Surrogate-model predictions

Pd_i migration in ZrSiO4 [I41/amd] (zircon-type, charge state 0) was studied in ML-HSE06, where its migration barrier equals 0.13 eV.

Ru migration by the interstitial mechanism in ZnO [P63mc] (wurtzite, charge +1) was studied in ML-predicted r2SCAN, where its migration barrier equals 0.8 eV.

Within ML-r2SCAN, diffusion of the Ge_Be-V_Be complex in BeO [P63mc] (wurtzite, charge state 0) is found to have a migration barrier of 2.34 eV.

Within ML-estimated r2SCAN, Br migration by the interstitial mechanism in CaF2 [Fm-3m] (fluorite-type, charge +1) is found to have a migration barrier of 1 eV.

Diffusion of the Si_Ga-V_Ga complex in GaSb [F-43m] (zinc-blende, charge state 0) was studied in surrogate r2SCAN, where its migration barrier equals 1.65 eV.

Within surrogate r2SCAN, Au migration by the interstitial mechanism in Ge [Fd-3m] (diamond-cubic, charge -1) is found to have a migration barrier of 0.5 eV.

P_i migration in GaN [P63mc] (wurtzite, charge state +1) was studied in ML-r2SCAN, where its migration barrier equals 1.21 eV.

Ge_i migration in SnO [P4/nmm] (tetragonal, charge state -2) was studied in surrogate r2SCAN, where its migration barrier equals 0.95 eV.

Within estimated r2SCAN, interstitial vanadium diffusion in CdTe [F-43m] (zinc-blende, charge state +3) is found to have a migration barrier of 1.13 eV.

Within ML-estimated r2SCAN, diffusion of the La_C-V_C complex in TaC [Fm-3m] (rock-salt) is found to have a migration barrier of 4.53 eV.

Within surrogate HSE06, Fe_i migration in Al2O3 [C2/m] (θ-phase, charge state 0) is found to have a migration barrier of 0.18 eV.

As migration by the interstitial mechanism in MgO [Fm-3m] (rock-salt, charge +1) was studied in surrogate r2SCAN, where its migration barrier equals 1 eV.